Surrogate-model predictions

ML-estimated r2SCAN predicts that P migration by the interstitial mechanism in AlAs [F-43m] (zinc-blende, charge 0) has an energy barrier for diffusion (excluding formation) of 1.04 eV.
ML-estimated HSE06 gives I atom at an interstitial site carrying total charge +1 in Si3N4 [P63/m] (β-phase) an activation energy for migration of 0.25 eV.
ML-r2SCAN predicts that Au interstitial in the +2 charge state in fluorite CaF2 has a kinetic barrier to long-range diffusion of 1.88 eV.
surrogate r2SCAN predicts that W atom at an interstitial site [+1] in monoclinic HfO2 has a hopping barrier for long-range diffusion of 2.96 eV.
surrogate r2SCAN predicts that the +3 state of mobile interstitial P in HfSiO4 (zircon-type) has a kinetic barrier to long-range diffusion of 1.85 eV.
ML-estimated r2SCAN predicts that Sb substituting In and migrating via a In vacancy, q = -1 in bixbyite In2O3 has a diffusion barrier of 2.91 eV.
surrogate r2SCAN predicts that the -2 state of the Ni_Zr-V_Zr pair in ZrO2 (monoclinic) has a migration barrier of 2.87 eV.
ML-HSE06 gives Cu(i) in charge state 0 in zinc-blende ZnTe a migration barrier of 0.28 eV.
estimated HSE06 predicts that the C interstitial in charge state -1 in SiGe (ordered zinc-blende) has a long-range migration barrier of 0.8 eV.
surrogate r2SCAN gives Mg migration by the vacancy mechanism in Ge [Fd-3m] (diamond-cubic, on Ge's site, paired with a vacancy of Ge, charge +2) a long-range migration barrier of 1.09 eV.
ML-r2SCAN gives the +3 state of Cl_O + V_O complex in bixbyite Y2O3 an energy barrier for diffusion (excluding formation) of 1.7 eV.
surrogate r2SCAN gives interstitially diffusing Y with charge +1 in wurtzite AlN a hopping barrier for long-range diffusion of 1.64 eV.
ML-estimated r2SCAN predicts that the Hf interstitial [+4] in LiTaO3 (rhombohedral) has a migration energy of 3.33 eV.
surrogate r2SCAN gives the 0 state of diffusing Au interstitials in Si [Fd-3m] (diamond-cubic) an energy barrier for diffusion (excluding formation) of 0.31 eV.
surrogate HSE06 gives vacancy-assisted Cd on Al sites (with V_Al) with charge -3 in Al2O3 (θ-phase) an energy barrier for diffusion (excluding formation) of 2.49 eV.
ML-predicted r2SCAN predicts that the -2 state of vacancy-assisted Ta on Ga sites (with V_Ga) in GaSb [F-43m] (zinc-blende) has an activation energy for migration of 1.83 eV.
ML-r2SCAN gives N in interstitial configuration in the +3 charge state in LaAlO3 [R-3c] (rhombohedral) a migration barrier of 0.91 eV.
ML-r2SCAN gives the +4 state of C in interstitial configuration in BeO [P63mc] (wurtzite) a diffusion barrier of 2.62 eV.
estimated r2SCAN gives Fe_C bound to a nearest-neighbour C vacancy, q = 0 in 3C-SiC a kinetic barrier to long-range diffusion of 5.18 eV.
surrogate r2SCAN predicts that Ge migration by the interstitial mechanism in Y3Al5O12 [Ia-3d] (garnet, charge +4) has an activation energy for migration of 1.37 eV.
ML-estimated HSE06 predicts that the -1 state of H interstitial in InGaAs2 (ordered zinc-blende) has a migration barrier of 0.76 eV.
ML-r2SCAN predicts that Se_O–V_O pair in the 0 charge state in MgO (rock-salt) has a migration energy of 4.81 eV.
surrogate r2SCAN predicts that interstitially diffusing S [-2] in GeO2 [P42/mnm] (rutile) has a migration energy of 0.64 eV.
surrogate r2SCAN predicts that B(i) in bcc Nb has a migration barrier of 1.01 eV.
estimated r2SCAN gives interstitial Lu diffusion in Ga2O3 [C2/m] (β-phase, charge +3) a migration barrier of 1.04 eV.
estimated r2SCAN predicts that N migration by the interstitial mechanism in YF3 [Pnma] (orthorhombic, charge -1) has a migration barrier of 0.77 eV.
ML-predicted r2SCAN predicts that La hopping via vacancies in BAs [F-43m] (zinc-blende, on B's site, paired with a vacancy of B, charge +3) has a migration barrier of 4.12 eV.
estimated HSE06 predicts that diffusing P interstitials with charge +1 in cuprite Cu2O has a rate-limiting migration barrier of 0.92 eV.
surrogate r2SCAN predicts that In migration by the vacancy mechanism in NiSi2 [Fm-3m] (fluorite-type, on Si's site, paired with a vacancy of Si) has a kinetic barrier to long-range diffusion of 2 eV.
ML-predicted HSE06 predicts that Pt_int in charge state +1 in Si2N2O [Cmc21] (orthorhombic) has a migration enthalpy of 0.68 eV.
estimated r2SCAN gives Br migration by the interstitial mechanism in YOF [R-3m] (rhombohedral, charge +1) a migration energy of 1.36 eV.
ML-r2SCAN gives Ba on the Cu site paired with a Cu vacancy in Cu [Fm-3m] (fcc) an energy barrier for diffusion (excluding formation) of 1.34 eV.